# Values estimated by a neural network for materials that may not exist (not simulated directly)

Within ML-r2SCAN+rVV10, monoclinic C14H14N4O4Ni (Cc) is found to have a shear modulus μ of 8.0 GPa.
LiGd4Co2Ni4O14 (P-1) was studied in ML-r2SCAN, where its shear modulus μ equals 82 GPa.
Within ML-r2SCAN, Sc4GeSiC2 (P-6m2) is found to have a shear modulus μ of 78 GPa.
Within ML-r2SCAN, tetragonal Sc3TaTiNb3C4 (P-4m2) is found to have a shear modulus μ of 85 GPa.
Within ML-r2SCAN, tetragonal VPt9Ga2 (P4/mmm) is found to have a shear modulus μ of 89 GPa.
Au2RuSe3 (P21) was studied in ML-r2SCAN+rVV10, where its shear modulus μ equals 23.1 GPa.
Within ML-r2SCAN+rVV10, LiZrCrCo4O9 (Pmma) is found to have a shear modulus μ of 72 GPa.
Within ML-r2SCAN, cubic BaLa7Y2Sc10 (Fm-3m) is found to have a shear modulus μ of 20.4 GPa.
tetragonal TaIrPtAu (I4/mmm) was studied in ML-r2SCAN, where its shear modulus μ equals 98 GPa.
Within ML-r2SCAN+rVV10, C5H7N3O2 (P1) is found to have a shear modulus μ of 8.0 GPa.
Within ML-r2SCAN+rVV10, tetragonal Mg4AlSbSe4 (I-4) is found to have a shear modulus μ of 18.3 GPa.
hexagonal PdMo6S6 (P6/mmm) was studied in ML-r2SCAN+rVV10, where its shear modulus μ equals 32.1 GPa.
rhombohedral Ni2AuSn4 (R-3m) was studied in ML-r2SCAN, where its shear modulus μ equals 42.5 GPa.
tetragonal ScVPt (P4/nmm) was studied in ML-r2SCAN, where its shear modulus μ equals 52 GPa.
Within ML-r2SCAN, GaHfTa2N2 (P63/mmc) is found to have a shear modulus μ of 133 GPa.
monoclinic Ni3AuGa3 (C2/m) was studied in ML-r2SCAN, where its shear modulus μ equals 46.1 GPa.
rhombohedral Ba2YCu4 (R-3m) was studied in ML-r2SCAN+rVV10, where its shear modulus μ equals 9.6 GPa.
Within ML-r2SCAN+U, orthorhombic MgPdO3 (Imma) is found to have a shear modulus μ of 57 GPa.
Within ML-r2SCAN, tetragonal Y2In7C2F9 (P4/nmm) is found to have a shear modulus μ of 25.6 GPa.
tetragonal LiCu2Ni2GeBiP4 (I4/mmm) was studied in ML-r2SCAN+rVV10, where its shear modulus μ equals 42.5 GPa.
Within ML-r2SCAN+rVV10, monoclinic Rb2PbPaSe4 (P2/m) is found to have a shear modulus μ of 19.2 GPa.
Within ML-r2SCAN, ScWGe2 (Pnma) is found to have a shear modulus μ of 75 GPa.
Within ML-r2SCAN, cubic GeCr2S4 (Fd-3m) is found to have a shear modulus μ of 21.9 GPa.
Within ML-r2SCAN, tetragonal Ba2SrMg (P4/mmm) is found to have a shear modulus μ of 7.6 GPa.